Estimates for ideal, clean interfaces

Mg(0001)/N-terminated tungsten carbide-type TaN(0001) stack by surrogate r2SCAN+rVV10 (remark: this method has passed no lab check, and failed one on pairs that react) → work of separation W<sub>sep</sub> 4.37 J/m²